Neural-network predictions (not calculations).

Re12H10Mn2N4O10 [P2_1/c] | ML-r2SCAN+rVV10 shifted to the HSE06 gap | direct optical absorption onset E_onset at 10 μm⁻¹: 2.31 eV
BiHfAsO6 [P-31c] | ML-r2SCAN | ∂Eg/∂p: -2 meV/GPa